compound  functional  remark  static dielectric constant
amorphous Ga54In35Sn11 oxide  ML-DFT (r2SCAN)  a learned potential made the glass  14
amorphous Ti57Zr23Al20 oxide  ML-DFT (r2SCAN)  a learned potential made the glass  23
amorphous Ge70B23Al7 oxide  ML-DFT (r2SCAN)  a learned potential made the glass  5.3
(SiO2)0.64(MgO)0.23(TiO2)0.13 glass  ML-DFT (r2SCAN)  a learned potential made the glass  6.4
amorphous La78Ba22 oxide  ML-DFT (r2SCAN)  a learned potential made the glass  23
(HfO2)0.45(PbO)0.24(GeO2)0.16(ZrO2)0.15 glass  ML-DFT (r2SCAN)  a learned potential made the glass  19
(In2O3)0.37(ZnO)0.548(ZrO2)0.082 glass  ML-DFT (r2SCAN)  a learned potential made the glass  16
(Al2O3)0.393(SiO2)0.329(CaO)0.243(B2O3)0.036 glass  ML-DFT (r2SCAN)  a learned potential made the glass  8